Surrogate-model predictions

Q: What does estimated r²SCAN+rVV10 give for the PrH₂(110)/GaAs(110) interface (remark: this method failed a lab check: work of separation)?
A: The work of separation is 1.69 J/m².

Task: estimate the estimated r²SCAN+rVV10 result for the Ba₃GeO(010)/CaMoO₄(001) interface.
Answer: work of separation 0.95 J/m²

Q: What does estimated r²SCAN+rVV10 give for the As(0001)/LuNbO₄(110) interface (remark: this method failed a lab check: work of separation)?
A: The work of separation is 0.46 J/m².

Task: estimate the estimated r²SCAN+rVV10 result for the AgMg(110)/O-ended PdCoO₂(0001) interface (remark: this method has passed no lab check, and failed one on pairs that react).
Answer: work of separation 3.96 J/m²

Q: What does estimated r²SCAN+rVV10 give for the TiSi₂(010) [Fddd]/LaSeF(0001) interface (remark: this method failed a lab check: work of separation)?
A: The work of separation is 1.14 J/m².

Task: estimate the estimated r²SCAN+rVV10 result for Fm-3m Ni(100) on P42/mnm RuO2(110).
Answer: work of separation 2.62 J/m²

Q: What does estimated r²SCAN+rVV10 give for the P(010)/Cu₃TaS₄(110) interface?
A: The work of separation is 0.55 J/m².

Task: estimate the estimated r²SCAN+rVV10 result for the MgIn₂S₄(100)/NaLuS₂(101̄4) interface.
Answer: work of separation 0.48 J/m²

Task: estimate the estimated r²SCAN+rVV10 result for the W₂B(001)/CrB₄(101) interface.
Answer: work of separation 5.7 J/m²

Q: What does estimated r²SCAN+rVV10 give for I-4 ZnGa2Te4(100) on I4/mmm SnF4(001)?
A: The work of separation is 0.21 J/m².

Q: What does estimated r²SCAN+rVV10 give for the YH₂(111)/TiTc(110) interface?
A: The work of separation is 2.49 J/m².

Task: estimate the estimated r²SCAN+rVV10 result for P63/mmc Ta4AlC3(0001) on R-3c InBO3(10-11) (remark: this method failed a lab check: work of separation).
Answer: work of separation 2.4 J/m²

Q: What does estimated r²SCAN+rVV10 give for the CuAl₂(110)/Ni₃Se₂(101̄1) interface?
A: The work of separation is 1.77 J/m².

Task: estimate the estimated r²SCAN+rVV10 result for the InVO₄(001)/B₆P(101̄1) interface.
Answer: work of separation 3.1 J/m²

Q: What does estimated r²SCAN+rVV10 give for Cmcm Hf3AlN(001) on P21/c Co2Al9(001)?
A: The work of separation is 3.25 J/m².

Task: estimate the estimated r²SCAN+rVV10 result for the hexagonal MoTe₂(0001)/Ba₂PCl(0001) interface.
Answer: work of separation 0.16 J/m²

Task: estimate the estimated r²SCAN+rVV10 result for Ir(001) on O-ended PtCoO2(01−11) (delafossite structure) (remark: this method has passed no lab check, and failed one on pairs that react).
Answer: work of separation 2.9 J/m²

Q: What does estimated r²SCAN+rVV10 give for the PrH₂(110)/YFeO₃(001) interface (remark: this method failed a lab check: work of separation)?
A: The work of separation is 2.25 J/m².

Task: estimate the estimated r²SCAN+rVV10 result for the Ge(111)/Nd₂O₂S(0001) interface.
Answer: work of separation 0.76 J/m²

Q: What does estimated r²SCAN+rVV10 give for the PdCoO₂(011̄5)/Rb₂TeCl₆(100) interface (remark: this method failed a lab check: work of separation)?
A: The work of separation is 0.59 J/m².

Task: estimate the estimated r²SCAN+rVV10 result for the Nb₃Sn(100)/WSi₂(110) interface.
Answer: work of separation 3.64 J/m²

Q: What does estimated r²SCAN+rVV10 give for Pm-3m LuMg(110) on Cmcm Y3Ge4(001)?
A: The work of separation is 2.24 J/m².

Task: estimate the estimated r²SCAN+rVV10 result for Pm-3m HoRh(111) on P63/mmc Re(0001).
Answer: work of separation 3.89 J/m²

Q: What does estimated r²SCAN+rVV10 give for I4/mmm ZrAl3(001) on Pm-3m BaMoO3(100)?
A: The work of separation is 3.02 J/m².